Learned estimates of DFT results for materials that may not exist (not calculations).

According to ML-DFT (r2SCAN), the Ca_Ti–Ti_Ca double antisite in Ti<sub>5</sub>CaO<sub>11</sub> (Pnma) (charge: 0) has an energy required to interchange two atoms on nearby lattice sites of 2.4 eV.

According to ML-r2SCAN+rVV10, the As_Sb–Sb_As double antisite in ordered AlSb<sub>0.5</sub>As<sub>0.5</sub> (Ibam) (charge: 0) has an energy required to interchange two atoms on nearby lattice sites of -0.1 eV.

At the ML-DFT (r2SCAN) level, Br and Ca on each other's sites in Li6CaI2Br6 (Fm-3m) (charge: 0) shows an energy required to interchange two atoms on nearby lattice sites of 4.8 eV.

At the ML-DFT (r2SCAN) level, the Sn_Ti–Ti_Sn double antisite in Sn<sub>2</sub>Ti (Cmme) (charge: 0) shows an energy required to interchange two atoms on nearby lattice sites of 2.2 eV.

According to ML-DFT (r2SCAN), the Mg_Pt–Pt_Mg double antisite in RhPtMg (P-1) (charge: 0) has an energy required to interchange two atoms on nearby lattice sites of 0.9 eV.

At the ML-r2SCAN+rVV10 level, the N_Te–Te_N double antisite in N<sub>2</sub>Te<sub>3</sub> (C2/m) (charge: 0) shows an energy required to interchange two atoms on nearby lattice sites of 3.1 eV.

According to ML-DFT (r2SCAN), the Ca_Ag–Ag_Ca double antisite in AgCu<sub>2</sub>Ca<sub>2</sub> (C2/c) (charge: 0) has an energy required to interchange two atoms on nearby lattice sites of 1.4 eV.

At the ML-r2SCAN+rVV10 level, the As_Sc–Sc_As double antisite in ordered ScAs<sub>0.875</sub>P<sub>0.125</sub> (F-43m) (charge: 0) shows an energy required to interchange two atoms on nearby lattice sites of 5.3 eV.

At the ML-r2SCAN+rVV10 level, the Ge_As–As_Ge double antisite in GeAs<sub>2</sub>S<sub>4</sub> (R3m) (charge: 0) shows an energy required to interchange two atoms on nearby lattice sites of 0.1 eV.

According to ML-r2SCAN+rVV10, the Ti_S–S_Ti double antisite in Ta<sub>2</sub>TiS<sub>4</sub> (C2/m) (charge: 0) has an energy required to interchange two atoms on nearby lattice sites of 6.5 eV.

At the ML-DFT (r2SCAN) level, Sn and Si on each other's sites in Sn3SiO8 (P3221) (charge: 0) shows an energy required to interchange two atoms on nearby lattice sites of 1.5 eV.

At the ML-DFT (r2SCAN) level, the Ni_Pd–Pd_Ni double antisite in NiPd<sub>2</sub>La (P6<sub>3</sub>/mmc) (charge: 0) shows an energy required to interchange two atoms on nearby lattice sites of 0.3 eV.

At the ML-r2SCAN+rVV10 level, N and O on each other's sites in C14H12NdN5O8 (Aea2) (charge: 0) shows an energy required to interchange two atoms on nearby lattice sites of 2.4 eV.

According to ML-DFT (r2SCAN), Mn and Sn on each other's sites in Mn3Sn2 (Pnma) (charge: 0) has an energy required to interchange two atoms on nearby lattice sites of 1.4 eV.

At the ML-DFT (r2SCAN) level, the Ir_Sr–Sr_Ir double antisite in IrSr<sub>3</sub> (Pm-3n) (charge: 0) shows an energy required to interchange two atoms on nearby lattice sites of 3.8 eV.

According to ML-DFT (r2SCAN), the In_Ga–Ga_In double antisite in ordered Ga<sub>0.5</sub>In<sub>0.5</sub>N (P-4m2) (charge: 0) has an energy required to interchange two atoms on nearby lattice sites of -0.1 eV.

At the ML-DFT (r2SCAN) level, Ta and Ga on each other's sites in Ga2TaO5 (P-3m1) (charge: 0) shows an energy required to interchange two atoms on nearby lattice sites of 1.0 eV.

At the ML-DFT (r2SCAN) level, the Ga_Cu–Cu_Ga double antisite in GaCuZr (P-62m) (charge: 0) shows an energy required to interchange two atoms on nearby lattice sites of 0.8 eV.

According to ML-DFT (r2SCAN), the Ca_As–As_Ca double antisite in BeCa<sub>2</sub>AsP (C2/m) (charge: 0) has an energy required to interchange two atoms on nearby lattice sites of 5.7 eV.

At the ML-DFT (r2SCAN) level, the Ag_Ni–Ni_Ag double antisite in Ni<sub>9</sub>Ag<sub>2</sub>Sr<sub>3</sub> (Immm) (charge: 0) shows an energy required to interchange two atoms on nearby lattice sites of -0.1 eV.

At the ML-DFT (r2SCAN) level, the Bi_Sr–Sr_Bi double antisite in BiSr (Pm-3m) (charge: 0) shows an energy required to interchange two atoms on nearby lattice sites of 3.3 eV.

According to ML-DFT (r2SCAN), the Ag_B–B_Ag double antisite in ordered AgBTe<sub>1.5</sub>Se<sub>0.5</sub> (C2) (charge: 0) has an energy required to interchange two atoms on nearby lattice sites of 1.6 eV.

According to ML-DFT (r2SCAN), the Ba_Sr–Sr_Ba double antisite in Y<sub>2</sub>SrBaS<sub>5</sub> (Pnnm) (charge: 0) has an energy required to interchange two atoms on nearby lattice sites of 0.3 eV.

According to ML-DFT (r2SCAN), Sc and Zr on each other's sites in ScZrAu2 (P4mm) (charge: 0) has an energy required to interchange two atoms on nearby lattice sites of 0.0 eV.

At the ML-DFT (r2SCAN) level, Zn and Mn on each other's sites in MnZnGe (P-3m1) (charge: 0) shows an energy required to interchange two atoms on nearby lattice sites of 0.4 eV.

At the ML-DFT (r2SCAN) level, the Sr_Zn–Zn_Sr double antisite in Zn<sub>2</sub>SrAs<sub>2</sub> (P-3m1) (charge: 0) shows an energy required to interchange two atoms on nearby lattice sites of 3.5 eV.

At the ML-DFT (r2SCAN) level, the Rb_Au–Au_Rb double antisite in AuRbTe (P6<sub>3</sub>/mmc) (charge: 0) shows an energy required to interchange two atoms on nearby lattice sites of 2.8 eV.

According to ML-DFT (r2SCAN), paired Pu-on-N and N-on-Pu antisites in Ta8PuN7 (Fm-3m, #225) (charge: 0) has an energy required to interchange two atoms on nearby lattice sites of 7.6 eV.

At the ML-DFT (r2SCAN) level, Sn and In on each other's sites in ZnIn3SnP5 (C222) (charge: 0) shows an energy required to interchange two atoms on nearby lattice sites of 0.2 eV.

At the ML-r2SCAN+U level, the Cr_Te–Te_Cr double antisite in CrYTeO<sub>6</sub> (P-31c) (charge: 0) shows an energy required to interchange two atoms on nearby lattice sites of 2.6 eV.

At the ML-DFT (r2SCAN) level, B and V on each other's sites in VB (Pnma) (charge: 0) shows an energy required to interchange two atoms on nearby lattice sites of 8.7 eV.

At the ML-DFT (r2SCAN) level, Al and La on each other's sites in LaAlO3 (Pnma) (charge: 0) shows an energy required to interchange two atoms on nearby lattice sites of 7.7 eV.